# Approximate values from a learned model for possibly hypothetical materials

Q: What does ML-GGA-PBEsol give for PtCu11Zn8Ca (I4/mmm)?
A: The shear modulus G is 41.7 GPa.

Task: estimate the ML-r2SCAN+rVV10 result for I-4 Ni3P(101) on P4/nbm BaAl2Te4(100) (remark: this method failed a lab check).
Answer: interfacial work of separation 1.13 J m-2

Q: What does ML-r2SCAN meta-GGA give for ErPt2 in contact with GaN(000-1)?
A: The interfacial energy is 1.08 J m-2.

Task: estimate the ML-DD-RSH-CAM result for a Tl-site vacancy in Tl2RbF3 (Pmc21) (remark: further charges may be stable).
Answer: donor level (1+/0) above Ev 0.99 eV

Task: estimate the ML-r2SCAN+rVV10 with HSE06 band edges result for Bi(0001) deposited on BaO(001).
Answer: Schottky barrier Φn 1.91 eV

Q: What does ML-r2SCAN meta-GGA give for Ti7MgCaSi2Ge (P-4)?
A: The ΔHf is -0.40 eV/atom.

Q: What does ML-r2SCAN with HSE06 band edges give for ScPt3 in contact with O-terminated diamond(001) (remark: this method failed a lab check)?
A: The Schottky barrier Φn is 3.60 eV.

Q: What does ML-r2SCAN meta-GGA give for SnZr2SrGeO9 (Pna21)?
A: The total (electronic + ionic) dielectric constant is 16.8.

Task: estimate the ML-r2SCAN meta-GGA result for SnAlTi4 (C2/m).
Answer: unscreened plasma frequency 2.76 eV

Task: estimate the ML-r2SCAN meta-GGA result for a neutral Ge vacancy in Fe3Ge (Pm-3m) (Ge-rich).
Answer: formation energy 2.36 eV

Q: What does ML-r2SCAN and r2SCAN+rVV10 give for Sc2Cs3Br9 (P21/c)?
A: The total (electronic + ionic) dielectric constant is 7.3.

Task: estimate the ML-HSE06 with spin–orbit coupling result for the Si0.71875Ge0.21875Sn0.0625–AlAsP (81.25% P) heterointerface on GaP(001) (remark: this method failed a lab check).
Answer: VBM of Si0.71875Ge0.21875Sn0.0625 relative to AlAs0.1875P0.8125 1.12 eV

Task: estimate the ML-r2SCAN+rVV10 result for Ca3Si2P4 (P21/c) (T/K = 300).
Answer: κ_lat without phonon-isotope scattering 7.2 W/(m·K)

Task: estimate the ML-r2SCAN+U result for Al3Bi2FeO9 (P-3m1) (remark: without LO-TO splitting).
Answer: top zone-centre optical mode 781 cm^-1

Q: What does ML-r2SCAN+rVV10 with HSE06 band edges give for Co(0001) deposited on LaInO3(010)?
A: The Schottky barrier Φn is 1.77 eV.

Q: What does ML-r2SCAN with HSE06 band edges give for a Li-on-Ca substitution in Mg3Ca2BaO6 (Pbcn) (remark: further charges may be stable)?
A: The acceptor level (0/1−) above Ev is 1.08 eV.

Task: estimate the ML model of a dielectric-dependent hybrid with spin–orbit coupling result for β-Al1.25In0.25Ga0.5O3/β-AlIn0.25Ga0.75O3 on β-Ga2O3(001) (remark: this method failed a lab check).
Answer: CBM of β-AlIn0.25Ga0.75O3 relative to β-Al1.25In0.25Ga0.5O3 -0.12 eV

Q: What does ML-r2SCAN+D4 give for Cu2UBa5Te11 (Pmn21)?
A: The bulk modulus B0 is 34.0 GPa.

Task: estimate the ML-r2SCAN+rVV10 with HSE06 band edges result for V(110) deposited on α-cristobalite-structured SiO2(101).
Answer: Schottky barrier Φn 3.17 eV

Q: What does ML-r2SCAN+rVV10 give for Pnma SrGd2O4(001) on Fm-3m ThO2(110) (remark: this method failed a lab check)?
A: The interfacial work of separation is 1.53 J m-2.

Task: estimate the ML-r2SCAN+rVV10 with HSE06 band edges result for Pmc21 AlInN2(010) [wurtzite (10-10)] on Fm-3m GeTe(111).
Answer: VBM of AlInN2 relative to GeTe -2.16 eV

Q: What does ML-r2SCAN meta-GGA give for paired Si-on-Ti and Ti-on-Si antisites in TiSi2 (titanium disilicide) (P6222) (charge: 0)?
A: The total energy change on exchanging the positions of two nearby atoms is 3.82 eV.

Q: What does ML-r2SCAN meta-GGA give for V6AlNb4Sc2B14 (Cmmm)?
A: The predicted Eg is 0.00 eV.

Q: What does ML-GGA-PBEsol give for Fe2Y7Se2(1 0 0) (Imm2)?
A: The electron work function is 3.03 eV.

Task: estimate the ML-r2SCAN with hybrid band edges result for a film of amorphous Si0.9In0.1O1.67N0.19 on 4H-SiC (remark: a learned potential made the glass; this method failed a lab check).
Answer: CBM of Si0.9In0.1O1.67N0.19 relative to 4H-SiC 1.60 eV

Q: What does ML-r2SCAN+rVV10 give for amorphous Si48N4H48 (ρ = 2.156 g/cm³) (remark: a learned potential made the glass)?
A: The modulus of elasticity in tension is 81 GPa.

Q: What does ML-r2SCAN meta-GGA give for Al11Cr4 (P-1)?
A: The bulk modulus B0 is 96 GPa.

Q: What does ML-r2SCAN meta-GGA give for AlZr3Sr4 (Pmm2)?
A: The shear modulus G is 15.7 GPa.

Task: estimate the ML-r2SCAN meta-GGA result for EuZrSi2O7 (C2).
Answer: electron effective mass 1.81 m_0

Task: estimate the ML-r2SCAN+rVV10 with HSE06 band edges result for a Cl-on-O substitution in Bi6TeO12 (R-3) (under the most favorable growth conditions for the defect) (remark: further charges may be stable).
Answer: formation energy with the Fermi level at midgap 2.05 eV

Q: What does ML-r2SCAN meta-GGA give for BePb2Ge2O7 (P1) (remark: without LO-TO splitting)?
A: The top zone-centre optical mode is 889 cm^-1.

Q: What does ML-r2SCAN with HSE06 band edges give for a Br-on-S substitution in Cu2CaS2 (P-3m1) (remark: further charges may be stable)?
A: The acceptor level (0/1−) above Ev is 2.39 eV.